| formula | space group | system | theory | remark | result |
|---|---|---|---|---|---|
| Ga3 La3 O14 Sn1 Y2 | P321 | - | ML-r²SCAN | without LO-TO splitting | ω_max(Γ) 737 cm⁻¹ |
| amorphous hafnium calcium strontium lanthanum oxide (Hf0.68Ca0.13Sr0.14La0.05O1.705) | - | - | ML-r2SCAN+rVV10 | a learned potential made the glass | Young's modulus 113 GPa |
| Fe2 Hf1 Rh1 | P4/mmm | neutral vacant hafnium site, Hf-rich conditions | ML-r²SCAN | - | defect formation energy 2.79 eV |
| Mo3 Pd2 Se12 Te1 | Cm | - | ML-r2SCAN+rVV10 | - | incompressibility 39.4 GPa |
| Li1 O6 Sb1 W1 | R3 | (0001) slab | an ML model of the study of adsorption in HSE06 (starting from r2SCAN's structures) | - | energy of adsorption of CO from the Heyd–Scuseria–Ernzerhof (HSE06) functional -0.36 eV |
| amorphous titanium bismuth barium oxide (Ti0.53Bi0.43Ba0.04O1.745) | - | - | ML-r²SCAN | a learned potential made the glass | static dielectric constant 29.4 |
| Ac1 Bi1 H4 O5 | P63cm | - | ML-r2SCAN+rVV10 | - | effective mass (holes) 1.78 m₀ |
| interface of Ga0.25Al0.75N with zinc oxide on a (10−10) ZnO substrate | - | - | ML-HSE06 with spin–orbit coupling | this method failed a lab check | conduction-band edge of ZnO above that of Al0.75Ga0.25N -1.06 eV |
| Si0.90625Ge0.09375/Si0.25Ge0.75 on GaAs(001) | - | - | ML-HSE06 with spin–orbit coupling | this method failed a lab check | valence-band edge of Si0.90625Ge0.09375 above that of Si0.25Ge0.75 -0.34 eV |
| N4 Ta5 | Cm | - | ML-r²SCAN | - | predicted VBM–CBM gap 0.00 eV |
| monolayer BiOBr on Ir(111) | - | - | ML-r2SCAN+rVV10 with HSE06 band edges | this method failed a lab check | Schottky barrier height for electrons 0.02 eV |
| zirconium trialuminide (001) [I4/mmm] contact to zinc sulfide (110) [F-43m] | - | - | ML-r2SCAN+rVV10 with HSE06 band edges | this method failed a lab check | Schottky barrier height for electrons 1.22 eV |
| Ta3Mg on amorphous Al2O3 with 7 O/nm² between them | - | - | ML-r²SCAN | a learned potential made the glass | work of separation W_sep without relaxation 2.33 J m⁻² |
| amorphous SiO2–HfO2 dielectric stack incorporating a layer of Ge–W–O with cation fractions of 50% Ge and 50% W | - | - | ML-r²SCAN | a learned potential made the glass; this method failed a lab check; the HfO2 is largely crystalline | threshold-voltage change (ΔV_TH) -0.198 V |
| Ni1 Pd2 Si6 | P-3m1 | - | ML-r²SCAN | - | electrical resistivity at 300 K 15.5 μΩ-cm |
| amorphous yttrium silicon lutetium hafnium oxide (Y0.51Si0.21Lu0.15Hf0.13O1.67) | - | - | ML-r2SCAN with HSE06's shift | a learned potential made the glass; this method failed a lab check | predicted optical band gap (Tauc) 5.68 eV |
| S2 Sc1 | P-3m1 | neutral vacant sulfur site, S-rich conditions | ML-r2SCAN+rVV10 | - | defect formation energy -0.11 eV |
| Hf2AlN | P63/mmc | - | ML-r²SCAN | - | electrical resistivity at 300 K 18.8 μΩ-cm |
| interface of lanthanum scandate with Bi0.5Y0.5ScO3 on a (001) KTaO3 substrate | - | - | an ML model of a dielectric-dependent hybrid with spin–orbit coupling | this method failed a lab check | valence-band edge of LaScO3 above that of Y0.5Bi0.5ScO3 -0.95 eV |
| Co1 Ni3 Se8 | R-3 | - | ML-r²SCAN | - | incompressibility 86 GPa |
| LaNi2Rh3 | P6/mmm | - | ML-r²SCAN | - | formation enthalpy -0.35 eV/atom |
| amorphous silicon lanthanum titanium oxide (Si0.7La0.25Ti0.05O1.875) | - | - | ML-HSE06 | a learned potential made the glass | predicted E_g (with band tails) 5.26 eV |
| Be2 C1 N2 O1 | Pmc21 | (010) slab, from the bulk band edges | ML-HSE06 | - | VBM depth below vacuum 6.82 eV |
| Al1 Ca1 Ni2 | Fm-3m | - | ML-PBEsol | - | shear modulus G 30.9 GPa |
| amorphous Si-Mg-O (cation ratio Si:Mg = 84:16) | - | - | ML-HSE06 | a learned potential made the glass | predicted E_g (with band tails) 5.74 eV |
| ZrCu2F6 | C2/m | Zr migration by the vacancy mechanism, path: the easiest | ML-r2SCAN on a learned potential's paths | - | migration energy ΔE_m 1.97 eV |
| Mg1 Mo1 O4 Sc1 | Imma | - | ML-r2SCAN+U | - | predicted VBM–CBM gap 3.22 eV |
| amorphous SiO2–HfO2 dielectric stack incorporating a layer of Mo–Pa–O with cation fractions of 75% Mo and 25% Pa | - | - | ML-r²SCAN | a learned potential made the glass; this method failed a lab check; the HfO2 is largely crystalline | threshold-voltage change (ΔV_TH) -0.256 V |
| Ag1 Al3 Sr3 | C2/m | - | ML-r²SCAN | - | predicted VBM–CBM gap 0.00 eV |
| KMn(SO3)F | P-6c2 | - | ML-r2SCAN+U | - | effective mass (holes) 10.3 m₀ |
| La18Ce3S3N16 | Fmm2 | (001) surface | an ML model of the study of adsorption in HSE06+D4 (starting from r2SCAN's structures) | - | E_ads(H) from HSE06+D4 -0.86 eV |
| calcium(111)/strontium molybdate (001) interface | - | - | ML-r2SCAN+rVV10 with HSE06 band edges | - | Schottky barrier height for electrons 0.46 eV |